Read every value below as a machine-learned estimate of what the stated method would give, not as a calculation or measurement. Some random noise has been added.

Next is the $\mathrm{Be_{Si}}$-$\mathrm{Mg_{Si}}$ complex in Si, where ML-estimated HSE puts the binding energy (positive if they attract) (between neutral defects) at about 1.2 eV.
Property: binding energy of the complex for neutral defects (energy cost of separating the pair); system: the Hf$_{Si}$-Li$_{Ge}$ complex in zinc blende Si$_{0.5}$Ge$_{0.5}$ (ordered alloy phase); ML-estimated HSE value: about 2.6 eV.
For a nearest-neighbor Li(Si)–Ti(i) pair in diamond cubic Si, we find the ML-estimated HSE binding energy of the complex for neutral pair from neutral constituents (positive if bound) to be about 2.8 eV.
As for the cobalt–tantalum complex (Co(Ge)–Taᵢ) in zinc blende Si₀.₅Ge₀.₅ (long-range-ordered alloy), the Eb (neutral defects, positive means attraction) with ML-estimated HSE comes out at 2.1 eV.
The short answer is that the ML-estimated HSE binding energy (positive if they attract) (between neutral defects) for the Taᵢ-Ga_Ge associate in zinc-blende Si₀.₅Ge₀.₅ (F4̄3m, #216, ordered alloy) is about 1.4 eV.
With the ML-estimated HSE functional, the binding energy (isolated defects minus complex) for neutral defects for Zr on Si's site next to interstitial Mo in diamond cubic Si (Fd-3m) works out to 1.9 eV.
We consider an interstitial sodium atom trapped by a dopant-vacancy complex of composition B2V in diamond cubic Si (Fd-3m, No. 227), for which the ML-estimated HSE incremental binding energy (separate cluster and interstitial minus the combined complex, all neutral) is about 3.2 eV.
The ML-estimated HSE number for the binding energy (positive if they attract) (between neutral defects) of Pt$_{\mathrm{Si}}$–Cu$_{\mathrm{i}}$ in zinc-blende Si$_{0.5}$Ge$_{0.5}$ (an ordered alloy) is 1.7 eV.
Checked the ML-estimated HSE E_bind for neutral defects (positive if bound) for La at the Ge position next to Ni at the Si position (LaGe–NiSi) in zinc blende SiGe (F4̄3m, alloy in an ordered configuration) and got 1.9 eV.
